Estimates, from a fitted model

# ML-estimated indentation hardness [GPa]; ML-estimated average atomic volume [Å^3]; ML-estimated Debye temperature [K]; ML-estimated highest Raman-active frequency [cm⁻¹]; ML-estimated thermal conductivity κ [W/(m K)]
EuSmAgS3 | 1.88, 23, 245, 260, 1.13
SrS3F20 | 0.81, 14.5, 168, 1102, 0.97
Cr2Se3O12 | 6.4, 13.2, 412, 969, 5.1
SbPb3F11 | 1.11, 14.9, 209, 571, 0.65
CoW | 9.1, 13.1, 358, 261, 40.7
Ta0.9Re0.1 | 4.19, 17.7, 274, 189, 28.7
HfMgNb (Im-3m, no. 229) | 2.90, 21, 254, 283, 17.7
Al0.2In0.8 | 0.54, 24, 137, 175, 67
Er2ZrNi3As4O | 6.1, 16.1, 303, 396, 4.08
Hf1.2Sn0.8O4 | 10.9, 11.8, 513, 789, 14.8
ErAl4Fe | 6.0, 16.8, 451, 387, 8.2
TlAgS2 | 0.97, 25, 169, 314, 1.06
Na3NdSe8P2 | 1.58, 27, 187, 453, 0.77
FeVGe | 6.2, 13.1, 426, 323, 4.97
HoAl2Sb3 | 3.31, 27, 248, 291, 10.9
Cr0.23FeCo1.77Ge | 6.0, 11.8, 409, 284, 28.1
Li6Ge2Se7 | 2.02, 23, 243, 402, 2.08
Pt0.84Rh0.16 | 0.82, 14.9, 252, 201, 49.4
SiRu3 | 8.1, 13.1, 431, 310, 18.6
Mg4As7Co8 | 5.5, 14.5, 334, 329, 11.0
Y2MgSi2 | 6.6, 22, 448, 350, 15.7
Sb2.4Bi0.6Te4 | 0.56, 32, 166, 160, 1.10
Dy2Te3As4 | 3.09, 25, 241, 225, 1.60
BaC(BS3)2 | 2.56, 21, 255, 1316, 1.36